compound	space group	functional	result
O₄SrZn₃	Cm	ML-DFT-HSE06	ε_∞ 3.64
Na2TiSn5TeO12	R3	ML-DFT-r2SCAN	ε_∞ 4.43
AuLa₃S₆	P2/m	ML-DFT-HSE06	ε_∞ 6.98
Ag₂MgS₄Sn	Pc	ML-DFT-HSE06	ε_∞ 5.27
Mg4Ni6As10O35	P21/c	ML-DFT-HSE06	ε_∞ 3.22
GeNbO₈RhSr₂	R-3	ML-DFT-r2SCAN	ε_∞ 5.20
BiCl₆ThTl	P-42c	ML-DFT-r2SCAN	high-frequency dielectric constant ε_∞ (r2SCAN) 3.75
CoMgO₃	R-3	ML-r²SCAN+U	ε_∞ 6.96